Estimates for ideal, clean interfaces

Formula, Theory, Remark, Result
ThTe(100) [Pm-3m]/LaZn5(0001) [P6/mmm] junction, estimated r²SCAN+rVV10, -, work of separation per unit area 2.8 J/m²
NbFeSb(110) [F-43m]/MgI2(0001) [P-3m1] junction, estimated r²SCAN+rVV10, -, work of separation per unit area 0.3 J/m²
NiMnSb(111) [F-43m]/ScPt3(111) [Pm-3m] junction, estimated r²SCAN+rVV10, -, work of separation per unit area 3.4 J/m²
BaHI(001) [P4/nmm]/Y2Ge2O7(001) [P4_32_12] junction, estimated r²SCAN+rVV10, -, work of separation per unit area 0.6 J/m²
Fd-3m Pd13Te3(100) on Pm-3m ZrRu(100), estimated r²SCAN+rVV10, -, work of separation per unit area 5.1 J/m²
V(110)/MnP-structured PtSi(011), estimated r²SCAN+rVV10, "this method has passed no lab check, and failed one on pairs that react", interface separation energy 4 J/m²
Na(100) [Im-3m]/HfC(100) [Fm-3m] junction, estimated r²SCAN+rVV10, -, work of separation per unit area 0.9 J/m²
SrNbO3(010) [Pnma]/CaO(100) [Fm-3m] junction, estimated r²SCAN+rVV10, this method failed a lab check: work of separation, work of separation per unit area 1.2 J/m²
ScPt3(111) [Pm-3m]/TaB2(0001) [P6/mmm] junction, estimated r²SCAN+rVV10, -, work of separation per unit area 4.9 J/m²
Nb3Pt(111) [Pm-3n]/RuAl(100) [Pm-3m] junction, estimated r²SCAN+rVV10, -, work of separation per unit area 5.9 J/m²
Nb3Te4(10-10) [P6_3/m]/BiAlO3(11-20) [R3c] junction, estimated r²SCAN+rVV10, this method failed a lab check: work of separation, work of separation per unit area 1.6 J/m²
Cu3Al(001) [Pmmn]/RbDyS2(10-11) [R-3m] junction, estimated r²SCAN+rVV10, this method failed a lab check: work of separation, work of separation per unit area 0.9 J/m²
Y(0001)/S-ended 211 MAX-structured Ti2SC(0001), estimated r²SCAN+rVV10, "this method has passed no lab check, and failed one on pairs that react", interface separation energy 3.5 J/m²
SnWO4(010) [Pnna]/RbLuSe2(10-14) [R-3m] junction, estimated r²SCAN+rVV10, -, work of separation per unit area 0.4 J/m²
Pt(100) [Fm-3m]/Ta2B(001) [I4/mcm] junction, estimated r²SCAN+rVV10, -, work of separation per unit area 6.7 J/m²
AlB2(0001) [P6/mmm]/BN(0001) [P6_3/mmc] junction, estimated r²SCAN+rVV10, this method failed a lab check: work of separation, work of separation per unit area 0.4 J/m²
Ag(110) [Fm-3m]/NbN(10-10) [P-6m2] junction, estimated r²SCAN+rVV10, -, work of separation per unit area 1.6 J/m²
VB(010) [Cmcm]/ZrO2(111) [Fm-3m] junction, estimated r²SCAN+rVV10, this method failed a lab check: work of separation, work of separation per unit area 2.6 J/m²
Pnnm NiSb2(010) on Pm-3m ZrRu(110), estimated r²SCAN+rVV10, -, work of separation per unit area 2.5 J/m²
Pd(110) [Fm-3m]/Fe3Al(100) [Fm-3m] junction, estimated r²SCAN+rVV10, -, work of separation per unit area 4.5 J/m²
GdInO3(10-10) [P6_3cm]/YInO3(10-10) [P6_3cm] junction, estimated r²SCAN+rVV10, -, work of separation per unit area 3.1 J/m²
HfPdSn(110) [F-43m]/Bi2Sn2O7(110) [Fd-3m] junction, estimated r²SCAN+rVV10, -, work of separation per unit area 1.7 J/m²
AlB2(10-12) [P6/mmm]/Pt2Ge(10-11) [P-62m] junction, estimated r²SCAN+rVV10, -, work of separation per unit area 3.9 J/m²
Mo5Si3(110) [I4/mcm]/NaCl(110) [Fm-3m] junction, estimated r²SCAN+rVV10, this method failed a lab check: work of separation, work of separation per unit area 0.7 J/m²
SrPd2(110) [Fd-3m]/LaSn3(110) [Pm-3m] junction, estimated r²SCAN+rVV10, -, work of separation per unit area 2.3 J/m²
Pd3P2S8(0001) [P-3m1]/HfO2(111) [Fm-3m] junction, estimated r²SCAN+rVV10, -, work of separation per unit area 0.1 J/m²
F-43m InP(110) on Fm-3m CoO(100), estimated r²SCAN+rVV10, -, work of separation per unit area 0.6 J/m²
Y(0001)/ruthenium diboride-structured OsB2(210), estimated r²SCAN+rVV10, "this method has passed no lab check, and failed one on pairs that react", interface separation energy 3.9 J/m²
Pd(111) [Fm-3m]/LaCd(111) [Pm-3m] junction, estimated r²SCAN+rVV10, -, work of separation per unit area 3.7 J/m²
GdAlO3(001) [Pnma]/C(100) [Fd-3m] junction, estimated r²SCAN+rVV10, -, work of separation per unit area 2.5 J/m²
P-3m1 Ta2C(0001) on P4/mmm CoPt(101), estimated r²SCAN+rVV10, -, work of separation per unit area 5.3 J/m²
Ba2ZnN2(001) [I4/mmm]/CdS(10-10) [P6_3mc] junction, estimated r²SCAN+rVV10, -, work of separation per unit area 1 J/m²